Approximate values from a learned model for materials that may not exist

With ML-DFT-r2SCAN, we obtain for MgCa4AsBrO6 (space group P-1) a modulus of rigidity of 37.8 GPa.

Calculations on the post-perovskite CaPtO3(001)/cubic AlP(100) interface, coincidence cell 2 with ML-r2SCAN+rVV10 with HSE06 band edges yield a valence band offset of the film with respect to the substrate of -0.73 eV.

Calculations on the Hg–Cd antisite pair in Hg6Cd2BaO6 (space group P21) (charge: 0) with ML-DFT-r2SCAN yield a swap energy ΔE_swap for two nearby atoms of 0.63 eV.

With ML-DFT-r2SCAN, we obtain for the (010) face of Ti2SiGeO8 (space group Cmme) (from the bulk band edges) an ionization potential of 7.94 eV.

Calculations on an aluminum substitutional on beryllium (Al_Be) in SnBeAg2Se4 (space group I-4) (in the growth that favours it most) with ML-r2SCAN+rVV10 with HSE06 band edges (remark: further charges may be stable) yield a formation energy for EF in the middle of the band gap of 0.25 eV.

With ML-G0W0 with spin-orbit coupling, we obtain for LiGeBiTe3 (space group P-31c) a predicted band gap Eg of 0.89 eV.

With ML-DFT-PBEsol, we obtain for GaRhHf (space group Pnma) an intrinsic resistivity at 300 K of 59 uOhm cm.

Calculations on Mo9Ta9Zr10C26 (space group Pnnm) with ML-DFT-r2SCAN yield a predicted band gap Eg of 0.00 eV.